compound  symmetry  system  method  remark  result
a-Si₀.₆₄Lu₀.₃₆OxNy (N/(N+O) = 0.5)  -  -  ML-r2SCAN with HSE06's shift  a learned potential made the glass; this method failed a lab check  estimated Tauc gap 4.53 eV
Sr₃LaO₅  P4/mmm  -  ML-r²SCAN  -  formation energy -2.91 eV per atom
β-W(111) with a HfGe₂(021) overlayer  -  -  ML-r2SCAN+rVV10  this method failed a lab check  work of separation 4.22 J/m²
Ag₃NbS₄  P-43m  Vac_Ag center, optimal growth conditions for forming the defect  ML-r2SCAN with HSE06 band edges  further charges may be stable  formation energy with Fermi level in mid gap 0.24 eV
(031)-oriented CaY₂GeO₆ surface  I222  from the bulk band edges  ML-r²SCAN  -  ionization potential 6.20 eV
monolayer α-In2Se3 (octahedral In down) on Pt3Sn(111)  -  -  ML-r2SCAN+rVV10 with HSE06 band edges  this method failed a lab check  electron barrier -0.31 eV
hexagonal CdS(10-10)/Ca₄Sb₂O(001) heterojunction  -  -  ML-r2SCAN+rVV10 with HSE06 band edges  -  valence offset (film less substrate) -1.67 eV
Y2Ni2Sn  P4/mbm  (110) surface  ML-r²SCAN  -  work function 3.84 eV
crystalline Ta3ScN4 on amorphous Al2O3 with 4.5 O/nm² between them  -  -  ML-r²SCAN  a learned potential made the glass; this method failed a lab check  effective work function 4.79 eV
PbTa2S7  Cmc21  -  ML-r²SCAN  -  resistivity at 300 K 109 μΩ cm
K₄InSbO₆  C2  -  ML-HSE  -  estimated band gap 4.01 eV
Zn₃Cd₄Se₃O₁₄  C2/m  -  ML-r²SCAN  -  bulk modulus 79 GPa
LiGaSnF6  Cm  -  ML-HSE  -  estimated band gap 5.59 eV
Ca2IrO4  Cmmm  (110) surface  ML-r²SCAN  -  work function 2.37 eV
TlZn₃F₉  P6/mmm  -  ML-HSE  -  estimated band gap 3.87 eV
(0001)-oriented Na₂ZrTe₂ surface  P-3m1  -  ML-r2SCAN+rVV10  -  work function 2.83 eV